crystal & method & valence band step from CsBr to MnTe [eV] \\
\hline
P63/mmc MnTe(0001) on Pm-3m CsBr(110) & ML-r2SCAN+rVV10 with HSE06 band edges & 0.75 \\